ML estimates for known or invented materials (not simulated directly).

- Ca6Ga3Sn3Ge2Ir9 (space group P6_3/mmc): ML-r2SCAN K/μ 2.6
- Co2PoO5 (space group C2/c): ML-r2SCAN K/μ 2.2
- intermetallic PtAu6Al (space group I4/mmm): ML-r2SCAN K/μ 6.2
- Mn4AlInCu2S8 (space group P4/n): ML-r2SCAN K/μ 2.9
- DyRuBeSi (space group P21/m): ML-r2SCAN K/μ 1.9
- niobium sulfide (Nb2S3) (space group Iba2): ML-r²SCAN+U K/μ 1.6
- CdPtF6 (space group P-31c): ML-r2SCAN K/μ 2.3
- intermetallic Ir5GaSn4 (space group P4/mmm): ML-r2SCAN K/μ 3.3